Surrogate-model predictions

With estimated HSE, we obtain for the H-C pair (Hᵢ–C_{Sc}) in C-type O₃Sc₂ (remark: shallow levels aren't counted) a transition level above valence band (0/-2) of 4.57 eV.
Calculations on Cd on In's site next to interstitial H in bixbyite In2O3 [Ia-3] with ML-estimated HSE yield a binding energy (positive if they attract) (Fermi level at the conduction band's bottom) of 0.73 eV.
Calculations on the Te-C pair (Te_{N}–C_{Ga}) in wurtzite GaN [P6₃mc] with ML-estimated HSE yield a binding energy (positive if they attract) (Fermi level at the valence band's top) of 0.72 eV.
Calculations on the C-Ta pair (Cᵢ–Ta_{Hf}) in monoclinic HfO₂ [P2₁/c] with estimated HSE (remark: shallow levels aren't counted) yield a transition level above valence band (+1/-1) of 3.22 eV.
Calculations on the O-K pair (Oᵢ–K_{Si}) in zinc-blende GeSi (ordered alloy) with ML-estimated HSE yield a binding energy (positive if they attract) (K_Si(+1) + O_i(0) → K_Si–O_i(+1)) of 0.76 eV.
With ML-estimated HSE, we obtain for the Fe-Zr pair (Feᵢ–Zr_{Al}) in alpha-Al₂O₃ a binding energy (positive if they attract) (Zr_Al(+1) + Fe_i(0) → Zr_Al–Fe_i(+1)) of 0.83 eV.
With ML-estimated r²SCAN, we obtain for diffusion of Ga-site W via Ga vacancies in GaP [F4̄3m] (zinc-blende, q = -2) a migration barrier of 2.49 eV.
Calculations on the Ni-Ba pair (Niᵢ–Ba_{B}) in c-BN with surrogate HSE (remark: shallow levels aren't counted) yield a transition level below conduction band (+1/0) of 3.79 eV.